This document contains no calculations or measurements, only machine-learned estimates of what each named method would give. Some random noise has been added.

If you need the neutral-state binding energy for one W atom in place of a host Cu atom directly beside the Fe_Cu substitutional defect in Cu2O (Pn-3m), surrogate HSE06 gives about 3.0 eV.
The short answer is that the surrogate HSE06 interstitial trapping energy for the complex formed when an extra N atom between lattice sites joins a single Ga4V defect in Si (Fd-3m) (remark: all defects neutral) is 3.66 eV.
The surrogate HSE06 result for the defect-pair binding energy of the N_i defect and F occupying one O site on neighbouring sites in CeO2 (remark: all defects neutral) is about 1.84 eV.
For a film of Au(111) on rhombohedral trifluoride-type AlF3(01-12) with Cl impurities at 1.3e15 cm⁻² at the interface (remark: this method failed a lab check: a work of adhesion's change between two substrates), the separation energy per unit area (after relaxation, impurity kept on the side that minimizes the energy) expected from surrogate r2SCAN+rVV10 is 0.3 J/m².
Turning to substitutional Ga at the VGe2 (CrSi2 type)/Ge(110) interface (remark: an idealized interface), the surrogate r2SCAN interface segregation energy (lowest-energy interface site minus semiconductor bulk site) amounts to -0.68 eV.
What does surrogate r2SCAN give for the interfacial segregation energy (energy at the preferred interface site, taking the semiconductor interior as zero) of the In-on-Si substitution at the Er5Si3/Si(001) interface (remark: an idealized interface)? about -1.43 eV.
Q: What is the surrogate HSE06 cumulative binding energy for a dopant-vacancy complex of composition Te3SV in germanium (remark: all defects neutral)? A: 8.36 eV.
Entry for a film of Re(0001) on wurtzite-type ZnO(10-10) with 12.9 atoms/nm² of S at the interface (remark: not checked against measurements): surrogate r2SCAN work of adhesion (energy per area to part the interface into relaxed surfaces, leaving the impurity where the energy is lower) = 0.1 J/m².
Turning to PbO(001) (litharge structure) coated with Ru(0001), with N at a dose of 3.2e14 cm^-2 at the boundary (remark: this method failed a lab check: a work of adhesion's change between two substrates), the surrogate r2SCAN+rVV10 relaxed separation work amounts to 0.50 J/m².
For the 1NN complex of one Sr atom in place of a host Ge atom with a single Y atom replacing Ge in SiGe, ordered as zinc blende (the real alloy is random) (remark: all defects neutral), the surrogate HSE06 defect-pair binding energy is about 1.62 eV.
The surrogate HSE06 data give the total complex binding energy (summed formation energies of the neutral constituents minus that of the neutral cluster) for a vacant site bordered by two Be and two Bi in substitutional positions in Si as 7.2 eV.
The surrogate r2SCAN interfacial work of separation (both surfaces relaxed, impurity retained by the one that binds it more strongly) for Bi(0001) in contact with V-ended aluminium diboride-type VB2(0001) across an interface containing 9.7 atoms of H per square nanometre (remark: not checked against measurements) is 0.70 J/m².
With exchange and correlation described by surrogate HSE06, the incremental interstitial binding energy for the defect in germanium made by adding an interstitial Pt atom to a vacancy decorated with four B on adjacent substitutional sites (remark: all defects neutral) is 3.6 eV.
Next is W(110) deposited over B at a coverage of 1/2 ML on rhombohedral perovskite-type LaAlO3(10-14) (remark: this method failed a lab check: a work of adhesion's change between two substrates), where surrogate r2SCAN+rVV10 puts the film-substrate work of separation (including relaxation, with the impurity remaining on the surface where it is more stable) at 2.05 J/m².
In surrogate HSE06, the binding energy (separated minus paired, all defects neutral) associated with Bi substituting for Ge and substitutional Bi on the Ge site side by side in germanium is 0.33 eV.
